ML estimates for real and hypothetical materials (not first-principles results).

PbSnK₂Br₆ (R3)
functional: ML-r2SCAN+rVV10 shifted to the HSE06 gap
n(E ⊥ c) at 589 nm: 2.2

Ge2HfS6 (Ibam)
functional: ML-r2SCAN meta-GGA
electron effective mass along c: 0.9 m0

SnGaLa₃ (P6₃/mmc)
functional: ML-r2SCAN meta-GGA
plasmonic FOM (−Re ε/Im ε) at 633 nm: 0.0

PbHgSnBr₆ (C2/m)
functional: ML-r2SCAN+rVV10
me* (DOS): 1.1 m0

Cr2Fe5B4 (Fmmm)
functional: ML-r2SCAN meta-GGA
absorptive part of the interband relative permittivity at 0.75 eV: 47

Ca₁₀P₆O₂₄Te (P-3)
functional: ML-r2SCAN shifted to the HSE06 gap
optical birefringence (λ → ∞): 0.009

In₄RhSc₅ (P4/mmm)
functional: ML-r2SCAN meta-GGA
absorptive part of the interband relative permittivity at 1.5 eV: 17

amorphous zirconium aluminum hafnium silicon oxynitride (Zr₀.₅Al₀.₂₇Hf₀.₁₈Si₀.₀₅O₀.₉₅₂N₀.₆₀₉)
functional: ML-r2SCAN+rVV10
remark: a learned potential made the glass
mean bond length: 2.07 Å

NpK₂Cl₄F₂ (P-1)
functional: ML-r2SCAN+U
magnetic moment: 0.31 μB per atom

Ga₂Cu₂LiLa (P-3m1)
functional: ML-r2SCAN meta-GGA
volume-normalised absorption cross-section of a small spherical particle in water over 700–1350 nm: 5.4 μm²/μm³

Zn₄Ir₅Sr₂ (Fmmm)
functional: ML-r2SCAN meta-GGA
reflectivity for light of wavelength 550 nm: 58 %

MnGaO3 (C2/m)
functional: ML-r2SCAN meta-GGA
real part of the refractive index: 2.2

AlGaAs₂ (P4₁2₁2), Ga_Al defect, in the growth that favours it most
functional: ML-r2SCAN+rVV10 with HSE06 band edges
remark: further charges may be stable
defect formation energy at the valence band maximum (q = 0): 0.0 eV

Gd₄GeTe₄Pb₂S₂ (Cm)
functional: ML-r2SCAN+rVV10
crystallographic density Dx: 7.4 g/cm³

HfDy₂O₅ (I4/m), at 300 K
functional: ML-r2SCAN meta-GGA
median vg (heat carriers): 2.7 km s⁻¹

Ra7CdIr2O12 (R32)
functional: ML-r2SCAN meta-GGA
ΔE to next CB (same spin): 0.0 eV